These calculated values have been blurred a little, so none is exact.

In this work, the top of the highest hop in which the guest moves for migration of the Al(Zr)–Vac(Zr) pair in monoclinic ZrO2 (P2_1/c, charge state -5) (remark: The guest and the vacancy have formal charges of one sign, so they may repel, and be kept together only by the definition) at the approximate HSE level is about 1.19 eV.
Approximate HSE06+SOC | an In0.125Ga0.875As0.625P0.375/In0.3125Al0.6875P heterostructure on a (001) In0.3125Al0.6875P substrate | hole barrier from the first layer into the second | about 0.6 eV
Going by approximate r²SCAN, the valence band offset (In0.25Ga0.75N less GaN) for the interface of In0.25Ga0.75N grown on (0001) GaN should be 0.3 eV.
Property: hole barrier from the lower sheet into the upper; system: a PtSTe/MoSTe van der Waals heterostructure (remark: this method failed a lab check: barrier for holes); approximate r²SCAN+rVV10 with HSE06 band edges value: -0.02 eV.
Density functional theory with approximate r²SCAN puts the lowest energy found relative to the nearest pair (charge -3, 4.27 Å apart) for the C(O)-La(Zr) complex in monoclinic ZrO2 at -0.66 eV.
Within approximate HSE, the binding energy (positive if they attract) (between neutral defects) for the Ta(Mo)-H(i) complex in 2H-MoS2 (P6_3/mmc) comes to about 1.50 eV.
Note on F as an interstitial at the interface of GaP on Si(001) (1.69×10¹⁴ per cm²): energy relative to the main interface site (as an interstitial, in the interface) with approximate r²SCAN is 0.1 eV.
For reference, the approximate r²SCAN+rVV10 unrelaxed work of separation for monolayer ZrSe3 in contact with Ru(11-20) (remark: the sheet didn't stay whole) is about 2.5 J/m².
